Surrogate-model predictions

zinc blende boron nitride [F-43m], migration of the gold interstitial, neutral / ML-estimated r2SCAN / migration barrier 1.41 eV
SiC [P63mc], Cd migration by the interstitial mechanism, 4H, charge +1 / estimated HSE06 / migration barrier 1.18 eV
monoclinic gallium sesquioxide, Ga_i-V_O associate / estimated HSE06 / binding energy Eb (V_O^0 + Ga_i^+3 -> (V_O–Ga_i)^+3, isolated defects minus complex) 1.1 eV
monoclinic hafnium(IV) oxide, N_i-Fe_i associate / estimated HSE06 / binding energy Eb (Fe_i^0 + N_i^-1 -> (Fe_i–N_i)^-1, isolated defects minus complex) 1.17 eV
zinc blende gallium monophosphide [F-43m], migration of the platinum interstitial, +1 charge state / ML-HSE06 / migration barrier 0.56 eV
rutile titanium(IV) oxide [P42/mnm], migration of the cobalt interstitial, +2 charge state / surrogate HSE06 / migration barrier 0.63 eV
wurtzite aluminium nitride, Sr_Al-Cd_Al associate / ML-HSE06 (remark: shallow levels aren't counted) / double donor level (+1/+2) above Ev 0.03 eV
bixbyite In2O3 [Ia-3], C on O's site next to Cu on In's site / surrogate HSE06 (remark: shallow levels aren't counted) / transition level (+4/+5) above Ev 0.97 eV
cubic indium monophosphide [F-43m], Zn_In-Sr_In associate / ML-HSE06 / binding energy Eb (EF at the CBM, isolated defects minus complex) -0.19 eV
theta-aluminum(III) oxide [C2/m], W_Al-Mo_Al associate / surrogate HSE06 (remark: shallow levels aren't counted) / acceptor level (-1/0) above Ev 5.46 eV
zinc blende SiGe, Sc_Ge-Ga_Si associate, chemically ordered alloy / ML-estimated HSE06 / binding energy Eb (Ga_Si^-1 + Sc_Ge^-1 + h⁺ -> (Ga_Si–Sc_Ge)^-1, isolated defects minus complex) -0.03 eV
wurtzite gallium mononitride [P63mc], migration of the palladium interstitial, +3 charge state / ML-predicted r2SCAN / migration barrier 1.27 eV
hafnium(IV) silicate (HfSiO4) [I41/amd], S_O-Ga_Si associate / ML-predicted HSE06 / binding energy Eb (Ga_Si^+1 + S_O^+4 -> (Ga_Si–S_O)^+5, isolated defects minus complex) 3.35 eV
monoclinic ZrO2 [P21/c], Mg on Zr's site next to Sb on Zr's site / ML-estimated HSE06 / binding energy Eb (Mg_Zr^0 + Sb_Zr^+1 -> (Mg_Zr–Sb_Zr)^+1, isolated defects minus complex) 0.3 eV
diamond-cubic elemental silicon [Fd-3m], migration of the platinum interstitial, +1 charge state / surrogate r2SCAN / migration barrier 0.36 eV
gallium(III) antimonide-I, F_Sb-F_Sb associate / ML-predicted HSE06 / binding energy Eb (EF at midgap, isolated defects minus complex) 1.16 eV